{"formula": "VNiAl", "sg": "Cmcm", "xc": "ML-DFT (r2SCAN)", "Debye characteristic temperature [K]": 530}